Read every value below as a machine-learned estimate of what the stated method would give, not as a calculation or measurement. Some random noise has been added.

This section concerns an interstitial Ta atom trapped by a monovacancy with two Ga substituted in its first shell in diamond cubic Si, whose interstitial detachment energy (cost of moving the added interstitial far from the cluster, all species neutral) in estimated HSE06 hybrid DFT is about 2.3 eV.
The estimated HSE06 hybrid DFT prediction for the trapping energy (energy released when the neutral cluster binds one more neutral interstitial) of the complex formed when an extra Cu atom between lattice sites joins the vacancy-centred TeV cluster in diamond cubic Si (Fd-3m) is 3.3 eV.
If you need the interstitial trapping energy (energy before capture minus energy after, neutral charge states throughout) for the Be2V complex in diamond cubic Si (Fd-3m) after capturing one Cr atom in an interstitial position, estimated HSE06 hybrid DFT gives about 2.0 eV.
Going by estimated HSE06 hybrid DFT, the E_bind (energy cost of separating the pair) for neutral pair from neutral constituents for W substituting for Ge complexed with B substituting for Ge in zinc blende SiGe (F-43m, #216, long-range-ordered alloy) should be -0.1 eV.
Estimated HSE06 hybrid DFT complex binding energy (neutral defects, positive = bound) for a defect pair of a vanadium interstitial defect and a F interstitial defect in diamond-cubic germanium (Fd-3m, No. 227): 1.42 eV.
For a single Ga2MgV defect in Si (silicon), the total neutral-cluster binding energy expected from estimated HSE06 hybrid DFT is 5.0 eV.
For the Cr-As pair (Cr_Ge–As_Ge) in diamond-cubic germanium (#227), the estimated HSE06 hybrid DFT complex binding energy (neutral pair from neutral constituents, positive = bound) is 1.9 eV.
Within the estimated HSE06 hybrid DFT approximation, the total neutral-cluster binding energy for the dopant-decorated vacancy NSi3V in diamond-cubic Ge (Fd-3m) takes the value 1.4 eV.
The short answer is that the estimated HSE06 hybrid DFT overall cluster binding energy (all species neutral, positive when more stable than the fully separated parts) for a cluster of one S and three As substituted next to a vacancy in Si is 8.0 eV.
We consider the Pt_i defect added to a vacant site bordered by one B in substitutional positions in germanium (remark: all defects neutral), for which the estimated HSE06 hybrid DFT interstitial trapping energy is 4.4 eV.
The short answer is that the estimated HSE06 hybrid DFT E_b for neutral defects (energy cost of separating the pair) for Al on Ge's site next to interstitial Ag in diamond-cubic Ge (Fd-3m) is 1.4 eV.
